Output of a DFT surrogate for known or invented materials:

MnCoRhPd (F-43m) | ML-r²SCAN | plasma frequency: 5.10 eV
GaAs0.5625P0.4375/Al0.25Ga0.75P heterostructure, (001) orientation, at the in-plane lattice constant of GaP | ML-HSE06 + spin-orbit coupling (remark: this method failed a lab check) | hole barrier from the first layer into the second: 0.60 eV
La3Zn2 (P4/mmm), Zn and La on each other's sites, charge: 0 | ML-r²SCAN | energy to exchange two nearby atoms: 1.62 eV
Fr2NaYI6 (Fm-3m) | ML-r2SCAN+rVV10 | hole mass: 1.24 m_e